Output of a DFT surrogate for real and hypothetical materials.

NbNiPd<sub>5</sub> in P4/mmm, tetragonal
functional: ML-r2SCAN
maximum plasma frequency: 3.57 eV

Ba<sub>2</sub>IrSi<sub>2</sub> in C2/m, monoclinic
functional: ML-r2SCAN+rVV10
maximum plasma frequency: 3.35 eV

TaCoPd<sub>2</sub> in Amm2, orthorhombic
functional: ML-r2SCAN
maximum plasma frequency: 2.27 eV

ScPd<sub>4</sub>Ga<sub>3</sub> in R-3m, rhombohedral
functional: ML-r2SCAN
maximum plasma frequency: 5.94 eV